A fitted model's guesses for possibly hypothetical materials (not calculations):

Be(0001) on SrF2(110) (fluorite structure) by ML-r2SCAN+rVV10 (remark: this method failed a lab check) -> ideal work of separation (W$_{sep}$) 0.45 J/m²
triclinic ordered Sb$_{2}$Se$_{2.625}$S$_{0.375}$ (space group P-1, #2), nitrogen incorporated on the selenium sublattice (NSe) by an ML model of the study of a defect (r2SCAN+rVV10, against HSE06's band edges) (remark: further charges may be stable) -> mid-gap defect formation energy in the most favourable chemical-potential limit 2.24 eV
TaSe$_{2}$ contact to monolayer WSi$_{2}$N$_{4}$ by ML-r2SCAN+rVV10 -> energy per unit area to separate the interface into unrelaxed slabs 0.31 J/m²
orthorhombic Ho$_{4}$GaSbS$_{9}$ (space group Aea2, #41) by ML-r2SCAN -> static k value 18.6
rhombohedral Hf$_{3}$Al$_{2}$Ag$_{9}$Bi$_{2}$Pd$_{3}$ (space group R32, #155) by ML-r2SCAN -> estimated band-gap energy 0.00 eV
H-terminated diamond (111) with an YIr overlayer by ML-r2SCAN with HSE06 band edges (remark: this method failed a lab check) -> electron injection barrier 3.55 eV
GaSb (110) with a Cr$_{3}$Ge overlayer by ML-r2SCAN -> interfacial energy γ 1.67 J/m²
tetragonal MnZrTe$_{4}$ (space group P-4, #81) by ML-r2SCAN+rVV10 -> Drude plasma frequency 2.26 eV
triclinic Y$_{2}$Cu(SO$_{4}$)$_{2}$(TeO$_{3}$)$_{2}$ (space group P-1, #2) by ML-r2SCAN and HSE06 -> ε$_{∞}$ 3.23
interface of Al$_{x}$Ga$_{1-x}$As (x = 0.5625) with In$_{x}$Ga$_{1-x}$P (x = 0.375) (substrate: In$_{0.5}$Al$_{0.5}$P(001)) by ML-HSE06+SOC (remark: this method failed a lab check) -> valence band offset (Al$_{0.5625}$Ga$_{0.4375}$As relative to In$_{0.375}$Ga$_{0.625}$P) 0.11 eV
tetragonal Ti$_{2}$Fe$_{2}$Ir$_{2}$ZnMo (space group P-4m2, #115) by ML-r2SCAN -> compression modulus 199 GPa
orthorhombic BaCaCuS$_{3}$ (space group Cmcm, #63) by ML-r2SCAN -> E$_{f}$ -1.68 eV atom⁻¹
monolayer SnSe2 on TaS2 by ML-r2SCAN+rVV10 with HSE06 band edges (remark: this method failed a lab check) -> electron injection barrier 0.92 eV
a-ZrO$_{2}$-HfO$_{2}$-Ta$_{2}$O$_{5}$-Al$_{2}$O$_{3}$ (35.6 mol% HfO$_{2}$, 7.8 mol% Ta$_{2}$O$_{5}$ and 3.3 mol% Al$_{2}$O$_{3}$, balance ZrO$_{2}$) by ML-r2SCAN (remark: a learned potential made the glass) -> static k value 20.8
amorphous Al43Zr42Ge15 oxide by ML-r2SCAN+rVV10 (remark: a learned potential made the glass) -> Young's modulus (Y) 133 GPa
interface of In$_{0.5}$Ga$_{0.5}$As$_{0.8125}$P$_{0.1875}$ with Si$_{0.625}$Ge$_{0.34375}$Sn$_{0.03125}$ (substrate: Si$_{0.5}$Ge$_{0.5}$(001)) by ML-HSE06+SOC (remark: this method failed a lab check) -> valence band offset (In$_{0.5}$Ga$_{0.5}$As$_{0.8125}$P$_{0.1875}$ relative to Si$_{0.625}$Ge$_{0.34375}$Sn$_{0.03125}$) 0.10 eV